Estimates for ideal, clean interfaces

| crystal | functional | remark | work of separation [J/m²] |
|---|---|---|---|
| ScAl₃(111)/Ca(110) interface | ML-r2SCAN+rVV10 | - | 1.41 |
| Co₂B(101)/TaN(10-10) (P-6m2) interface | ML-r2SCAN+rVV10 | - | 2.24 |
| AlN(11−20)–Sn(100) interface | ML-r2SCAN+rVV10 | this method failed its lab check | 0.99 |
| polar orthorhombic hafnia-type HfO₂(100)–K(110) interface | ML-r2SCAN+rVV10 | this method failed a lab check: a work of adhesion's change between two substrates | 0.82 |
| YB₂(10-11)/Zr₂InN(0001) interface | ML-r2SCAN+rVV10 | - | 3.16 |
| P4/mmm FePt(001) on I-42d ZnSnSb2(100) | ML-r2SCAN+rVV10 | this method failed a lab check: work of separation | 2.7 |
| P6/mmm AlB2(10-11) on Immm Sr2PdO3(001) | ML-r2SCAN+rVV10 | this method failed a lab check: work of separation | 1.82 |
| P63/mmc Ti2GaN(0001) on Pm-3m RuAl(100) | ML-r2SCAN+rVV10 | - | 6.12 |
| P63/mmc Mg(0001) on P63/mmc MnTe(10-12) | ML-r2SCAN+rVV10 | this method failed a lab check: work of separation | 0.83 |
| Pm-3m SrZrO3(110) on F-43m HoAuSn(110) | ML-r2SCAN+rVV10 | - | 1.55 |
| YPt₃(100)/MnAl(001) interface | ML-r2SCAN+rVV10 | - | 5.16 |
| YSi(010)/cubic TaN(100) interface | ML-r2SCAN+rVV10 | - | 1.65 |
| Ta₂C(0001)/Pd₃B(001) interface | ML-r2SCAN+rVV10 | - | 4.46 |
| TiO(20-1)/AlSb(100) interface | ML-r2SCAN+rVV10 | this method failed a lab check: work of separation | 1.7 |
| LuS(100)/CuSe₂(101) interface | ML-r2SCAN+rVV10 | - | 2.31 |
| P6/mmm MgB2(10-11) on Pm-3m KHgF3(100) | ML-r2SCAN+rVV10 | this method failed a lab check: work of separation | 3.46 |
| Ti(0001)/RuSi(100) interface | ML-r2SCAN+rVV10 | this method failed a lab check: work of separation | 4.87 |
| PtIn₂(110)/ferroelectric orthorhombic ZrO₂(110) interface | ML-r2SCAN+rVV10 | this method failed a lab check: work of separation | 0.94 |
| Yb(111)/Bi₂Ir₂O₇(111) interface | ML-r2SCAN+rVV10 | - | 3.88 |
| Ag₂SiS₃(10-1)/MgPSe₃(0001) interface | ML-r2SCAN+rVV10 | - | 0.24 |
| InP(110)/PbI₂(0001) [4H polytype] interface | ML-r2SCAN+rVV10 | - | 0.19 |
| I-42m Cu2ZnGeS4(001) on Fd-3m MgSc2S4(100) | ML-r2SCAN+rVV10 | - | 0.71 |
| SrMg₂Sb₂(0001)/SrIn₂P₂(0001) interface | ML-r2SCAN+rVV10 | - | 1.02 |
| Fm-3m NdTe(100) on Fm-3m Ar(111) | ML-r2SCAN+rVV10 | this method failed a lab check: work of separation | 0.14 |